At the ML-r2SCAN+rVV10 level, monolayer phosphorene on Cu(100) shows a work of separation without relaxation of 1.61 J m-2.

According to ML-r2SCAN+rVV10, monolayer SnO on IrO2(110) has a work of separation without relaxation of 2.11 J m-2.

According to ML-r2SCAN+rVV10, monolayer WSSe (S side down) on Ag(111) has a work of separation without relaxation of 0.65 J m-2.

At the ML-r2SCAN+rVV10 level, monolayer WS2 on VS2 shows a work of separation without relaxation of 0.32 J m-2.

At the ML-r2SCAN+rVV10 level, the Pd (110)–monolayer BiOBr interface shows a work of separation without relaxation of 0.84 J m-2.

According to ML-r2SCAN+rVV10, monolayer HfSe2 on TiTe2 has a work of separation without relaxation of 0.26 J m-2.

At the ML-r2SCAN+rVV10 level, the Sn (100)–monolayer SnSe interface shows a work of separation without relaxation of 0.55 J m-2.

At the ML-r2SCAN+rVV10 level, monolayer HfSe2 on Pd(100) shows a work of separation without relaxation of 1.36 J m-2.

According to ML-r2SCAN+rVV10, the In (001)–monolayer MoSSe (Se side down) interface has a work of separation without relaxation of 0.41 J m-2.

According to ML-r2SCAN+rVV10, the Ti₃C₂Cl₂–monolayer WSi₂N₄ interface has a work of separation without relaxation of 0.30 J m-2.

At the ML-r2SCAN+rVV10 level, the Cu (100)–monolayer WS₂ interface shows a work of separation without relaxation of 0.95 J m-2.

At the ML-r2SCAN+rVV10 level, monolayer BiOBr on NbS2 shows a work of separation without relaxation of 0.23 J m-2.